the cubic FeNi3(110)/monoclinic Y2MoO6(110) interface was studied in ML-r2SCAN+rVV10 with HSE06 band edges (remark: this method failed a lab check), where its electron barrier equals 0.46 eV.
Fm-3m TaC(100) on Cc Cu2SiS3(010) was studied in ML-r2SCAN+rVV10 with HSE06 band edges (remark: this method failed a lab check), where its electron barrier equals 1.50 eV.
Within ML-r2SCAN+rVV10 with HSE06 band edges, Fm-3m NbN(100) on F-43m ErNiSb(110) (remark: this method failed a lab check; 4f levels left out) is found to have an electron barrier of 0.31 eV.
Within ML-r2SCAN+rVV10 with HSE06 band edges, P63/mmc NiAs(10-10) on P-3m1 Ba5Nb4O15(0001) (remark: this method failed a lab check) is found to have an electron barrier of 2.21 eV.
the cubic Pt(100)/TiO2(101) (I41/amd) interface was studied in ML-r2SCAN+rVV10 with HSE06 band edges (remark: this method failed a lab check), where its electron barrier equals 0.41 eV.
the cubic Ag(100)/cubic NbRuSb(110) interface was studied in ML-r2SCAN+rVV10 with HSE06 band edges (remark: this method failed a lab check), where its electron barrier equals 0.46 eV.
the hexagonal Ni3N(11-21)/cubic K3OI(100) interface was studied in ML-r2SCAN+rVV10 with HSE06 band edges (remark: this method failed a lab check), where its electron barrier equals 0.21 eV.
Within ML-r2SCAN+rVV10 with HSE06 band edges, Pm-3n Nb3Sn(110) on F-43m TlSb(110) (remark: this method failed a lab check) is found to have an electron barrier of -0.27 eV.
Within ML-r2SCAN+rVV10 with HSE06 band edges, Pm-3m HfRu(111) on I4/mmm K2HgO2(001) (remark: this method failed a lab check) is found to have an electron barrier of 0.79 eV.
Fd-3m LaRu2(100) on Pnma SrZrO3(010) was studied in ML-r2SCAN+rVV10 with HSE06 band edges (remark: this method failed a lab check), where its electron barrier equals 1.27 eV.
Pnma Ni2Ge(101) on P-3m1 La2O3(0001) was studied in ML-r2SCAN+rVV10 with HSE06 band edges (remark: this method failed a lab check), where its electron barrier equals 2.34 eV.
Within ML-r2SCAN+rVV10 with HSE06 band edges, the tetragonal TiAl3(112)/tetragonal Ba4Sb2O(001) interface (remark: this method failed a lab check) is found to have an electron barrier of 0.11 eV.
Within ML-r2SCAN+rVV10 with HSE06 band edges, the tetragonal CuAl2(101)/tetragonal BaTiO3(100) interface (remark: this method failed a lab check) is found to have an electron barrier of 0.09 eV.
Within ML-r2SCAN+rVV10 with HSE06 band edges, P63/mmc Hf(10-11) on Fm-3m GeTe(111) (remark: this method failed a lab check) is found to have an electron barrier of 0.14 eV.
the cubic Fe(110)/monoclinic VS4(010) interface was studied in ML-r2SCAN+rVV10 with HSE06 band edges (remark: this method failed a lab check), where its electron barrier equals 1.17 eV.
the cubic LaMg3(100)/tetragonal Bi2O2Se(112) interface was studied in ML-r2SCAN+rVV10 with HSE06 band edges (remark: this method failed a lab check), where its electron barrier equals -0.67 eV.
Within ML-r2SCAN+rVV10 with HSE06 band edges, the tetragonal NbGa3(112)/trigonal SiO2(10-10) interface (remark: this method failed a lab check) is found to have an electron barrier of 3.61 eV.
Within ML-r2SCAN+rVV10 with HSE06 band edges, Fd-3m LaRh2(110) on Fm-3m BaS(100) (remark: this method failed a lab check) is found to have an electron barrier of 0.45 eV.
the cubic Co(111)/orthorhombic KCuO2(010) interface was studied in ML-r2SCAN+rVV10 with HSE06 band edges (remark: this method failed a lab check), where its electron barrier equals 1.65 eV.
Within ML-r2SCAN+rVV10 with HSE06 band edges, the hexagonal PdTe(0001)/hexagonal Si3N4(10-10) interface (remark: this method failed a lab check) is found to have an electron barrier of 4.23 eV.
Within ML-r2SCAN+rVV10 with HSE06 band edges, the cubic LaPb3(110)/hexagonal GaN(10-10) interface (remark: this method failed a lab check) is found to have an electron barrier of 1.05 eV.
the cubic Mo(110)/hexagonal ZnS(10-10) [4H polytype] interface was studied in ML-r2SCAN+rVV10 with HSE06 band edges (remark: this method failed a lab check), where its electron barrier equals 1.21 eV.
the cubic LiZn(111)/cubic Ca3SnO(110) interface, fit 2 was studied in ML-r2SCAN+rVV10 with HSE06 band edges (remark: this method failed a lab check), where its electron barrier equals 0.59 eV.
Fm-3m Pt(100) on Pna21 CdP2(010) was studied in ML-r2SCAN+rVV10 with HSE06 band edges (remark: this method failed a lab check), where its electron barrier equals 1.25 eV.